Crystal, Space group, Case, Functional, Remark, Result
SiS2, I-42d, Ni on Si's site, "an ML model of the study of a defect (r2SCAN, against HSE06's band edges)", further charges may be stable, "defect's formation energy in mid-gap, under the growth that favours it 1.4 eV"
stack of two Lu2CI2 monolayers, -, -, ML-r2SCAN+rVV10, this method failed a lab check, work of separation 0.25 J/m²
HfSn2O6, "R-3m, no. 166", -, ML-DFT-r2SCAN, -, energy of formation -2.4 eV per atom
hafnium diphosphide (HfP2), "P6222, no. 180", (11-21) surface, ML-RPBE, -, adsorption energy of H by RPBE -0.3 eV
MnAu3, "Pm-3m, no. 221", -, ML-DFT-r2SCAN, -, mean linear thermal expansion at 300 K 17 ppm/K
WSb3(PO4)6 (0001) surface, "R3, no. 146", from the bulk band edges, ML-DFT-HSE06, -, ionization potential 7.2 eV
NiP/AlN(000-1) stack, -, -, ML-DFT-r2SCAN, -, interface energy 2.0 J/m²
Sr4Zr3Al3Sb9Pd5, F-43m, -, ML-r2SCAN+rVV10, -, energy of formation -0.8 eV per atom
C14H10N2Se, "C2/c, no. 15", for T = 300 K, ML-r2SCAN+rVV10, -, isotopically pure lattice thermal conductivity 1.5 W/(m K)
Si7Se12S2, I-4, at 300 K, ML-r2SCAN+rVV10, -, isotopically pure lattice thermal conductivity 1.1 W/(m K)
diplatinum trioxide (Pt2O3), "P-3m1, no. 164", (01-11) surface, ML-RPBE, -, adsorption energy of CO by RPBE -1.4 eV
Rb4LiPu3O12, "I4/m, no. 87", -, ML-DFT-HSE06, -, predicted band gap 2.4 eV
AgBiO(AsO4), "C2/c, no. 15", -, ML-PBEsol+U, without LO-TO splitting, top optical phonon 789 cm⁻¹
WSe2 monolayer/TiS2, -, -, ML-r2SCAN+rVV10 with HSE06 band edges, this method failed a lab check, electron barrier 1.9 eV
SiB2CS2, "Cm, no. 8", fluorine atom occupying a carbon lattice site (FC), ML-DFT-HSE06, further charges may be stable, transition level above valence band (+1/0) 1.3 eV
NbGeSb metallic glass (atomic ratio Nb:Ge:Sb = 65:17:18), -, -, ML-DFT-r2SCAN, a learned potential made the glass, static dielectric constant 19
Fe2Rh2Ir, "C2/m, no. 12", -, ML-DFT-r2SCAN, -, bulk modulus 233 GPa
LiY3Ga2, P-3m1, (10-10) surface, ML-DFT-r2SCAN, -, surface energy 1.2 J/m²
LaTiB3PbO9, "P-1, no. 2", -, ML-DFT-HSE06, -, predicted band gap 4.4 eV
Hg3ZnTe4, "P-43m, no. 215", lithium atom occupying a zinc lattice site (LiZn), ML-DFT-HSE06, further charges may be stable, transition level above valence band (0/-1) 0.0 eV
BaSn(AsSe4)2, C2/m, "(001) surface, from the bulk band edges", ML-DFT-HSE06, -, ionization potential 4.3 eV
Ta3I7(110) (Cmce) on a Si2N2O(110) (Cmc21) substrate, -, -, ML-r2SCAN+rVV10 with HSE06 band edges, -, valence offset (film less substrate) 1.6 eV
Ti2C, Fd-3m, -, ML-PBEsol+SOC, -, resistivity at 300 K 27 μΩ cm
TaN/β-Ga2O3(100) stack, -, -, ML-DFT-r2SCAN, -, interface energy -2.5 J/m²